Machine-learning estimates for known or invented materials

Within ML-r2SCAN meta-GGA, TiTaGaC [P6₃mc] is found to have a minimum plasma energy ħω_p of 3.38 eV.

LaTiIn [P4/nmm] was studied in ML-r2SCAN meta-GGA, where its minimum plasma energy ħω_p equals 1.48 eV.

Bi₂CuSnSe₅ [Cmc2₁] was studied in ML-r2SCAN+rVV10, where its minimum plasma energy ħω_p equals 1.19 eV.

Zr2IrSi [I-4m2] was studied in ML-r2SCAN meta-GGA, where its minimum plasma energy ħω_p equals 3.32 eV.

Cs₂UNpS₄ [P2/m] was studied in ML-r2SCAN+rVV10, where its minimum plasma energy ħω_p equals 0.43 eV.

Within ML-r2SCAN meta-GGA, Sr4PdGe3 [Pmm2] is found to have a minimum plasma energy ħω_p of 1.00 eV.

MgTiZr2Si4 [Imma] was studied in ML-r2SCAN meta-GGA, where its minimum plasma energy ħω_p equals 2.00 eV.

Co₂Pd₂Au [C2/m] was studied in ML-r2SCAN meta-GGA, where its minimum plasma energy ħω_p equals 5.23 eV.

Within ML-r2SCAN meta-GGA, MgNi14Si [P-62m] is found to have a minimum plasma energy ħω_p of 3.62 eV.

Tl₂Pu₂Br₇ [Cmmm] was studied in ML-r2SCAN+rVV10, where its minimum plasma energy ħω_p equals 0.12 eV.

Within ML-r2SCAN meta-GGA, V9Ga6Mo3Pd8C7 [P3m1] is found to have a minimum plasma energy ħω_p of 1.51 eV.

Within ML-r2SCAN meta-GGA, W₃CoB₄ [Pmm2] is found to have a minimum plasma energy ħω_p of 3.46 eV.

Fe₂Al₃ [I4/mmm] was studied in ML-r2SCAN meta-GGA, where its minimum plasma energy ħω_p equals 1.81 eV.

Nb₆Mn₅Ga [Immm] was studied in ML-r2SCAN meta-GGA, where its minimum plasma energy ħω_p equals 2.81 eV.

Within ML-r2SCAN meta-GGA, CaTiCo₂Sb₂ [Pmn2₁] is found to have a minimum plasma energy ħω_p of 1.14 eV.

Sc3Al3Ni14PdPt2 [P4/nmm] was studied in ML-r2SCAN meta-GGA, where its minimum plasma energy ħω_p equals 2.13 eV.

Within ML-r2SCAN meta-GGA, Y₆CoTe₂ [P2₁/c] is found to have a minimum plasma energy ħω_p of 1.23 eV.

Within ML-r2SCAN meta-GGA, Sc₂TiAl [P6̄2m] is found to have a minimum plasma energy ħω_p of 1.66 eV.

HfIn [P4/mmm] was studied in ML-r2SCAN meta-GGA, where its minimum plasma energy ħω_p equals 4.39 eV.

PdMn₃ [P1] was studied in ML-r2SCAN meta-GGA, where its minimum plasma energy ħω_p equals 1.47 eV.

CrTeS₃ [P2₁/m] was studied in ML-r2SCAN+rVV10, where its minimum plasma energy ħω_p equals 0.13 eV.

SeSb [Cmcm] was studied in ML-r2SCAN meta-GGA, where its minimum plasma energy ħω_p equals 3.29 eV.

Sc2SiSe [C2/c] was studied in ML-r2SCAN meta-GGA, where its minimum plasma energy ħω_p equals 2.13 eV.

Within ML-r2SCAN meta-GGA, ThAg₆In₄ [P6̄] is found to have a minimum plasma energy ħω_p of 3.58 eV.